Machine-learning estimates, not calculations

According to surrogate r2SCAN+rVV10, cobalt(0001) [P6₃/mmc] deposited on Ru₄Si₃(010) [Pnma] has a work of separation of 4.38 J/m².
At the surrogate r2SCAN+rVV10 level, Pt₂Si₃(0001) [P6₃/mmc] deposited on tantalum(100) [Im-3m] shows a work of separation of 4.41 J/m².